Estimates from a network trained on simulations (not simulated directly)

At the ML-r2SCAN with HSE06 band edges level, an aluminum-on-strontium antisite (Al_{Sr}) in SrAl4O7 (strontium dialuminate) in C2/c (defect formation energy minimized over growth conditions) (remark: further charges may be stable) shows a formation energy with the Fermi level at midgap of 2.05 eV.
According to ML-DFT-r2SCAN, a Fe4N3(10-11) slab in R3m has a surface formation energy of 1.24 J m⁻².
According to ML-r2SCAN+rVV10, bilayer TaRhTe4 (remark: this method failed a lab check) has a separation energy per unit area of 0.356 J m⁻².
According to ML-r2SCAN+rVV10 with HSE06 band edges, monolayer MoSSe (Se side down) on Ru(10-11) (remark: this method failed a lab check) has an n-type barrier height of 0.98 eV.
At the ML-DFT-r2SCAN level, Rh2Pd3Pt2 in C2/m shows an estimated bandgap energy of 0.00 eV.
At the ML-r2SCAN+rVV10 level, Na3AgO2(110) (Ibam) deposited on La2O3(01-11) (P-3m1), fit 3 (remark: this method failed a lab check) shows a work of separation per unit area of 1.00 J m⁻².
At the ML-DFT-r2SCAN level, the Ga_Ag–Ag_Ga double antisite in Ga11Ag5 in Pm-3m (charge: 0) shows a close anti-site pair energy of 0.04 eV.
According to ML-HSE06+SOC, SiGe (3.125% Ge)/Ge, (001) orientation, at the in-plane lattice constant of Si0.625Ge0.375 (remark: this method failed a lab check) has a valence-band edge of Si0.96875Ge0.03125 above that of Ge of -0.84 eV.